{"compound": "Ni3IrGe4", "space_group": "No. 6", "method": "ML-r²SCAN", "imaginary dielectric function ε_2 (interband only) at 2 eV": 22.1}
{"compound": "Ca2HfSiO6", "space_group": "P21/c", "system": "at 300 K", "method": "ML-r²SCAN", "heat-capacity-weighted anharmonic phonon linewidth as a percentage of frequency": 2.02}
{"compound": "Ba2GaSiP", "space_group": "No. 11", "method": "ML-r2SCAN+rVV10", "longitudinal sound velocity v_L [km/s]": 3.71}
{"compound": "Sr2CrO4Br", "space_group": "No. 57", "system": "at 300 kelvin", "method": "ML-r2SCAN+U", "lattice heat diffusivity [mm²/s]": 1.03}
{"compound": "BaLa2Zn9", "space_group": "No. 63", "method": "ML-r²SCAN", "product of electrical resistivity ρ and carrier mean free path λ [×10⁻¹⁶ Ω m²]": 22.1}
{"compound": "ZrCl3", "space_group": "P63/mcm", "method": "ML-r2SCAN+rVV10", "v_m [km/s]": 2.10}
{"compound": "Y6TeO12", "space_group": "No. 148", "method": "ML-r²SCAN", "estimated derivative of the band gap with respect to ln V [eV]": -4.06}
{"compound": "In4Ga2NiPd", "space_group": "No. 12", "method": "ML-r²SCAN", "spin polarization of the current [%]": 20}
{"compound": "AlCrSbO6", "space_group": "No. 102", "system": "at 300 kelvin", "method": "ML-r2SCAN+U", "lattice heat diffusivity [mm²/s]": 6.7}
{"compound": "Sc5Ga2Sb", "space_group": "No. 63", "method": "ML-r2SCAN+rVV10", "volume [Å^3/atom]": 21.4}
{"compound": "DyMgGe", "space_group": "Pnma", "method": "ML-r²SCAN", "elastic constant C12 [GPa]": 47}
{"compound": "C12H2AgCl2N4", "space_group": "P2/c", "method": "ML-r2SCAN+rVV10", "Fermi velocity v_F (rms) [×10⁵ m/s]": 2.44}
{"compound": "K3Sc(TaO4)2", "space_group": "No. 147", "method": "ML-r²SCAN", "electron m* (∥ c) [mₑ]": 1.33}
{"compound": "K(NH3)2NH2", "space_group": "No. 20", "method": "ML-r2SCAN+rVV10 shifted to the HSE06 gap", "long-wavelength limit of the optical refractive index n_∞": 1.569}
{"compound": "Ba11La2InAg4Au5", "space_group": "P-4m2", "method": "ML-r²SCAN", "mean interband ε″ (800–2500 nm)": 26.8}
{"compound": "Bi2SrMnSe6", "space_group": "P21/c", "method": "ML-r2SCAN+U", "κ_L,min [W/mK]": 0.395}
{"compound": "MgZrNi2", "space_group": "Fm-3m", "method": "ML-r²SCAN", "bandgap calculated with spin–orbit coupling (SOC) [eV]": 0.00}
{"compound": "C15H11NO3", "space_group": "No. 2", "method": "ML-r2SCAN+rVV10 shifted to the HSE06 gap", "direct optical absorption onset E_onset at 10 μm⁻¹ [eV]": 3.42}
{"compound": "TaMn2Co2NiB3", "space_group": "No. 62", "method": "ML-r²SCAN", "calculated density [g/cm3]": 9.4}
{"compound": "Sr2CdS3", "space_group": "No. 62", "method": "ML-r2SCAN+rVV10", "slope of E_g versus pressure [meV/GPa]": 24}
{"compound": "Na3Li2AtO6", "space_group": "No. 12", "method": "ML-r²SCAN", "Frohlich coupling strength for holes": 6.9}
{"compound": "Al0.1875Ga0.8125N/In0.1875Al0.0625Ga0.75N on GaN(10−10)", "method": "ML-HSE06 with spin–orbit coupling", "estimated band gap of Al0.1875Ga0.8125N [eV]": 3.52}
{"compound": "NaLi2Sr2CoAs2S2", "space_group": "No. 161", "method": "ML-HSE", "estimated direct gap E_g^dir [eV]": 1.38}
{"compound": "LiNaSn2F6", "space_group": "No. 146", "method": "ML-r²SCAN", "estimated minimum direct band gap with spin-orbit coupling [eV]": 4.50}